These calculated values have been blurred a little, so none is exact.

The approximate r2SCAN+rVV10 with HSE06 band edges conduction-band offset (LaAlO₃ minus Sr₂TiO₄) for LaAlO₃(01-12) [R-3c] on top of Sr₂TiO₄(001) [I4/mmm] is 1.9 eV.
Within the approximate r2SCAN+rVV10 with HSE06 band edges approximation, the conduction-band offset (SrSb₂O₆ minus MgAl₂Se₄) for SrSb₂O₆(10-11) [P-31m] on top of MgAl₂Se₄(0001) [R-3m] takes the value about 0.65 eV.
The conduction-band offset (RbSmO₂ minus BaPdS₂) that approximate r2SCAN+rVV10 with HSE06 band edges assigns to RbSmO₂(0001) [R-3m] on top of BaPdS₂(110) [Cmcm] (remark: 4f levels left out) is 3.48 eV.
As for MgGeAs₂(101) [I-42d] on top of MgPdF₆(11-20) [R-3], the conduction-band offset (MgGeAs₂ minus MgPdF₆) with approximate r2SCAN+rVV10 with HSE06 band edges comes out at -0.07 eV.
Going by approximate r2SCAN+rVV10 with HSE06 band edges, the conduction-band offset (HgCdTe₂ minus AgCd₂GaS₄) for HgCdTe₂(100) [P-4m2] [zincblende (110)] on top of AgCd₂GaS₄(100) [Pmn2₁] should be -0.31 eV.
Result for HgCdTe₂(001) [P-4m2] [zincblende (100)] on top of BaSe(100) [Fm-3m], approximate r2SCAN+rVV10 with HSE06 band edges level, conduction-band offset (HgCdTe₂ minus BaSe): -1.38 eV.
At the approximate r2SCAN+rVV10 with HSE06 band edges level, the conduction-band offset (Rb₂PtC₂ minus BaMg₂P₂) for Rb₂PtC₂(10-10) [P-3m1] on top of BaMg₂P₂(0001) [P-3m1] is 0.66 eV.
We report the approximate r2SCAN+rVV10 with HSE06 band edges conduction-band offset (RbLaS₂ minus ZrO₂) for RbLaS₂(0001) [R-3m] on top of ZrO₂(111) [Fm-3m] as 3.43 eV.
The short answer is that the approximate r2SCAN+rVV10 with HSE06 band edges conduction-band offset (La₃TaO₇ minus AlP) for La₃TaO₇(001) [Cmcm] on top of AlP(110) [F-43m] is 0.3 eV.
In approximate r2SCAN+rVV10 with HSE06 band edges, the conduction-band offset (RbNdS₂ minus Ba₂ZnN₂) associated with RbNdS₂(0001) [R-3m] on top of Ba₂ZnN₂(110) [I4/mmm] (remark: 4f levels left out) is 2.2 eV.
If approximate r2SCAN+rVV10 with HSE06 band edges is used for AgScO₂(01-12) [R-3m] on top of Ca₂GeO₄(101) [Pnma], the resulting conduction-band offset (AgScO₂ minus Ca₂GeO₄) is -1.49 eV.
With approximate r2SCAN+rVV10 with HSE06 band edges, the conduction-band offset (InGaSb₂ minus WSe₂) for P-4m2 InGaSb2(100) [zincblende (110)] on P63/mmc WSe2(0001) is -0.13 eV.
For Y₂MoO₆(100) [C2/c] on top of HfO₂(100) [P4₂/nmc], we find the approximate r2SCAN+rVV10 with HSE06 band edges conduction-band offset (Y₂MoO₆ minus HfO₂) to be -1.93 eV.
Applied to IrP₃(100) [Im-3] on top of AgBr(100) [Fm-3m], approximate r2SCAN+rVV10 with HSE06 band edges gives the conduction-band offset (IrP₃ minus AgBr) as -0.60 eV.
Going by approximate r2SCAN+rVV10 with HSE06 band edges, the conduction-band offset (ScVO₄ minus HfSiO₄) for ScVO₄(100) [I4₁/amd] on top of HfSiO₄(100) [I4₁/amd] should be about -2.8 eV.
Method: approximate r2SCAN+rVV10 with HSE06 band edges; property: conduction-band offset (GeO₂ minus Bi₂Te₃); structure: GeO₂(101) [P4₂/mnm] on top of Bi₂Te₃(0001) [R-3m]; value: 0.72 eV.
The approximate r2SCAN+rVV10 with HSE06 band edges data give the conduction-band offset (Ag₂SiS₃ minus Ba₂SnO₄) for P21/c Ag2SiS3(001) on I4/mmm Ba2SnO4(001) as about -1.05 eV.
